Machine-learning estimates, not calculations

- wurtzite AlN (P63mc), beryllium replacing an aluminum atom next to scandium in place of one aluminum atom: ML-HSE06 reaction energy gain for Be_Al(-1) + Sc_Al(0) → Be_Al–Sc_Al(-1) 0.1 eV
- 4H-SiC, single Mn interstitial next to substitutional S on the C site: surrogate HSE06 binding energy for all-neutral constituents 0.86 eV
- bulk 2H-WSe2, first-neighbour pair formed by the Re_W substitutional defect and substitutional N on the Se site: ML-predicted HSE06 binding energy with pair and constituents neutral 1.16 eV
- polar orthorhombic HfO2, nearest-neighbor pair of Cd replacing a Hf atom and a Br_O substitution: estimated HSE06 binding energy (positive if they attract) (Br_O(+3) + Cd_Hf(+1) → Br_O–Cd_Hf(+4)) 1.33 eV
- molybdenite (MoS2) (P63/mmc), first-neighbour pair formed by a single N interstitial and Be at a site normally held by Mo: ML-HSE06 neutral-state association energy 2.12 eV
- Cu2O (Pn-3m), first-neighbour pair formed by Cl on the O sublattice and a single Mn interstitial: ML-estimated HSE06 energy lowering upon pairing, Cl_O(+1) + Mn_i(+1) → Cl_O–Mn_i(+2) -0.31 eV
- α-quartz SiO2, substitutional Cu on the Si sublattice paired with Ga at a Si site: ML-estimated HSE06 binding energy (positive if they attract) (Fermi level at mid-gap) -0.67 eV
- diamond cubic Si (Fd-3m), N_Si-Si_i complex: ML-predicted HSE06 binding energy when E_F lies at mid-gap 3.46 eV
- cubic Sc2O3 (Ia-3), 1NN complex of the Zn-on-Sc substitution with an empty Sc lattice site: surrogate HSE06 association energy for Zn_Sc(-1) + v_Sc(0) → Zn_Sc–v_Sc(-1) 0.6 eV
- monoclinic ZrO2, Co interstitial and F occupying one O site side by side: ML-estimated HSE06 energy gain upon F_O(+1) + Co_i(+2) → F_O–Co_i(+3) -0.39 eV
- In0.5Ga0.5As, with In and Ga in alternate (001) planes (the real alloy is mostly random), nearest-neighbour configuration of the Ge-on-Ga substitution and the As monovacancy: ML-estimated HSE06 binding energy (positive if they attract) (Ge_Ga(+1) + v_As(+1) → Ge_Ga–v_As(+2)) -0.06 eV
- monoclinic Ga2O3, Al substituting for Ga and Ni at an interstitial site side by side: estimated HSE06 energy released by the reaction Al_Ga(0) + Ni_i(+2) → Al_Ga–Ni_i(+2) 0.01 eV
- InGaZnO4 (P2/m), P_In substitution beside a Be_In substitution, an ordered alloy: ML-estimated HSE06 binding energy (positive if they attract) (Be_In(0) + P_In(+2) → Be_In–P_In(+2)) 0.55 eV
- sphalerite (ZnS), one Cl atom in place of a host S atom and Y on the Zn sublattice on neighbouring sites: ML-HSE06 charge-conserving binding energy for Cl_S(+1) + Y_Zn(-1) → Cl_S–Y_Zn(0) 0.93 eV
- wurtzite ZnO (P63mc), V_O defect with the Ga-on-O substitution as its nearest neighbour: estimated HSE06 reaction energy gain for Ga_O(-1) + v_O(0) → Ga_O–v_O(-1) 0.77 eV
- α-Al2O3, one S atom in place of a host O atom with In substituting for Al as its nearest neighbour: ML-HSE06 fixed-charge binding energy (q = 0) 0.26 eV
- Hf0.5Zr0.5O2 in hafnia's polar orthorhombic form, with Hf and Zr in alternate (001) planes, S on the O site next to a H atom at an interstitial site: ML-estimated HSE06 defect-pair binding energy for S_O(+6) + H_i(+1) → S_O–H_i(+7) -0.49 eV
- h-BN, Mo-on-B substitution as a nearest neighbour of O substituting for N: ML-estimated HSE06 binding energy (positive if they attract) (Fermi level at mid-gap) 0.88 eV
- tungstenite (WS₂) (P6₃/mmc, No. 194), vanadium interstitial defect paired with a vacant tungsten site: ML-HSE06 binding energy (positive if they attract) (v_W(-1) + vanadium_i(+2) → v_W–vanadium_i(+1)) 2.45 eV
- bixbyite Y2O3, complex of a zinc atom occupying an yttrium site and a H_i interstitial: ML-HSE06 binding energy (positive if they attract) (Zn_Y(+1) + H_i(+1) → Zn_Y–H_i(+2)) 0.38 eV
- beta-Si3N4, complex of Sn substituting for Si and Sn at a Si site: surrogate HSE06 binding energy of the -4 complex -1.24 eV
- diamond (C), Mg on C's site next to interstitial Co: ML-estimated HSE06 energy released by the reaction Mg_C(-1) + Co_i(+1) → Mg_C–Co_i(0) 3.24 eV
- cubic InP (F-43m), N_P-Cl_i pair: ML-estimated HSE06 neutral complex dissociation energy 0.64 eV
- fluorite CaF2, Al atom occupying a Ca site paired with an extra, interstitial Ni atom: estimated HSE06 binding energy (positive if they attract) (Al_Ca(+1) + Ni_i(+1) → Al_Ca–Ni_i(+2)) 0.18 eV